Machine-learning estimates for materials that may not exist.

ML-r²SCAN with HSE06 band edges predicts that Ge_Ga in Ga27As26N (P1, triclinic) (under the most favorable growth conditions for the defect) (remark: further charges may be stable) has a formation energy in the +1 charge state with the Fermi level at the valence band maximum of -0.15 eV.
ML-r²SCAN with HSE06 band edges gives Al_La in La2Bi2Se3S3 (P321, trigonal) (under the most favorable growth conditions for the defect) (remark: further charges may be stable) a formation energy in the +1 charge state with the Fermi level at the valence band maximum of 1.34 eV.